A fitted model's guesses for known or invented materials

With ML-r2SCAN+rVV10 with HSE06 band edges, we obtain for the cubic BaF<sub>2</sub>(110)/orthorhombic BaTiO<sub>3</sub>(100) interface a valence band offset (BaF<sub>2</sub> relative to BaTiO<sub>3</sub>) of -2.50 eV.
Calculations on the rhombohedral InF<sub>3</sub>(01-12)/tetragonal ZnCN<sub>2</sub>(110) interface with ML-r2SCAN+rVV10 with HSE06 band edges yield a valence band offset (InF<sub>3</sub> relative to ZnCN<sub>2</sub>) of -3.68 eV.
Calculations on the monoclinic XeF<sub>4</sub>(11-1)/hexagonal WSe<sub>2</sub>(0001) interface, coincidence cell 2 with ML-r2SCAN+rVV10 with HSE06 band edges yield a valence band offset (XeF<sub>4</sub> relative to WSe<sub>2</sub>) of -4.22 eV.
Calculations on the orthorhombic AlO<sub>2</sub>H(100)/TiO<sub>2</sub>(100) [P4<sub>2</sub>/mnm] interface with ML-r2SCAN+rVV10 with HSE06 band edges yield a valence band offset (AlO<sub>2</sub>H relative to TiO<sub>2</sub>) of -0.48 eV.
With ML-r2SCAN+rVV10 with HSE06 band edges, we obtain for the tetragonal MgGeAs<sub>2</sub>(100)/rhombohedral CaCN<sub>2</sub>(01-12) interface a valence band offset (MgGeAs<sub>2</sub> relative to CaCN<sub>2</sub>) of 1.90 eV.
With ML-r2SCAN+rVV10 with HSE06 band edges, we obtain for the trigonal CaMg<sub>2</sub>N<sub>2</sub>(0001)/tetragonal Ba<sub>2</sub>ZrS<sub>4</sub>(001) interface a valence band offset (CaMg<sub>2</sub>N<sub>2</sub> relative to Ba<sub>2</sub>ZrS<sub>4</sub>) of 1.14 eV.
With ML-r2SCAN+rVV10 with HSE06 band edges, we obtain for the cubic LiZnN(110)/cubic HgF<sub>2</sub>(111) interface a valence band offset (LiZnN relative to HgF<sub>2</sub>) of 2.19 eV.
Calculations on the tetragonal Ga<sub>2</sub>AsP(100) [zincblende (110)]/orthorhombic AlTaO<sub>4</sub>(001) interface, coincidence cell 3 with ML-r2SCAN+rVV10 with HSE06 band edges yield a valence band offset (Ga<sub>2</sub>AsP relative to AlTaO<sub>4</sub>) of 3.90 eV.
Calculations on Fd-3m Mg2GeO4(110) on Pbcn Rh2S3(100) with ML-r2SCAN+rVV10 with HSE06 band edges yield a valence band offset (Mg<sub>2</sub>GeO<sub>4</sub> relative to Rh<sub>2</sub>S<sub>3</sub>) of -2.68 eV.
Calculations on R-3m B6As(10-11) on P4/nmm LaOCl(001) with ML-r2SCAN+rVV10 with HSE06 band edges yield a valence band offset (B<sub>6</sub>As relative to LaOCl) of 1.57 eV.
With ML-r2SCAN+rVV10 with HSE06 band edges, we obtain for the hexagonal BaAl<sub>2</sub>O<sub>4</sub>(0001)/hexagonal BP(0001) interface a valence band offset (BaAl<sub>2</sub>O<sub>4</sub> relative to BP) of -1.98 eV.
With ML-r2SCAN+rVV10 with HSE06 band edges, we obtain for the rhombohedral KPrTe<sub>2</sub>(10-14)/orthorhombic PbO(100) interface (remark: 4f levels left out) a valence band offset (KPrTe<sub>2</sub> relative to PbO) of 1.07 eV.
Calculations on the cubic Li<sub>2</sub>AgSb(110)/tetragonal Mg<sub>2</sub>NF(001) interface with ML-r2SCAN+rVV10 with HSE06 band edges yield a valence band offset (Li<sub>2</sub>AgSb relative to Mg<sub>2</sub>NF) of 2.68 eV.
With ML-r2SCAN+rVV10 with HSE06 band edges, we obtain for Fm-3m CaF2(110) on Pm-3m KMgF3(110) a valence band offset (CaF<sub>2</sub> relative to KMgF<sub>3</sub>) of 0.10 eV.
With ML-r2SCAN+rVV10 with HSE06 band edges, we obtain for the cubic YN(100)/tetragonal MgF<sub>2</sub>(110) interface a valence band offset (YN relative to MgF<sub>2</sub>) of 6.67 eV.
Calculations on R-3 MgTiO3(0001) on F-43m TiNiSn(100), fit 2 with ML-r2SCAN+rVV10 with HSE06 band edges yield a valence band offset (MgTiO<sub>3</sub> relative to TiNiSn) of -3.93 eV.
With ML-r2SCAN+rVV10 with HSE06 band edges, we obtain for I-42d CuAlTe2(001) on P-3m1 ZrSe2(0001) a valence band offset (CuAlTe<sub>2</sub> relative to ZrSe<sub>2</sub>) of -0.28 eV.
With ML-r2SCAN+rVV10 with HSE06 band edges, we obtain for Pmn21 AgCd2GaS4(010) on I41/amd ScVO4(101) a valence band offset (AgCd<sub>2</sub>GaS<sub>4</sub> relative to ScVO<sub>4</sub>) of 1.93 eV.
Calculations on the monoclinic InNbO<sub>4</sub>(110)/cubic Sc<sub>2</sub>O<sub>3</sub>(110) interface with ML-r2SCAN+rVV10 with HSE06 band edges yield a valence band offset (InNbO<sub>4</sub> relative to Sc<sub>2</sub>O<sub>3</sub>) of -0.24 eV.
Calculations on the cubic BaSnO<sub>3</sub>(100)/hexagonal WS<sub>2</sub>(0001) interface with ML-r2SCAN+rVV10 with HSE06 band edges yield a valence band offset (BaSnO<sub>3</sub> relative to WS<sub>2</sub>) of -1.04 eV.
With ML-r2SCAN+rVV10 with HSE06 band edges, we obtain for Pnma GeSe(100) on Pmc21 AlInN2(100) [wurtzite (11-20)] a valence band offset (GeSe relative to AlInN<sub>2</sub>) of 1.28 eV.
With ML-r2SCAN+rVV10 with HSE06 band edges, we obtain for the tetragonal Na<sub>4</sub>OI<sub>2</sub>(001)/monoclinic YTaO<sub>4</sub>(001) interface a valence band offset (Na<sub>4</sub>OI<sub>2</sub> relative to YTaO<sub>4</sub>) of 2.84 eV.
Calculations on the cubic Na<sub>2</sub>Se(111)/GaSe(0001) [P-6m2] interface with ML-r2SCAN+rVV10 with HSE06 band edges yield a valence band offset (Na<sub>2</sub>Se relative to GaSe) of 0.69 eV.
Calculations on Cmc21 Si2N2O(010) on P-43m Cu3TaSe4(100) with ML-r2SCAN+rVV10 with HSE06 band edges yield a valence band offset (Si<sub>2</sub>N<sub>2</sub>O relative to Cu<sub>3</sub>TaSe<sub>4</sub>) of -1.18 eV.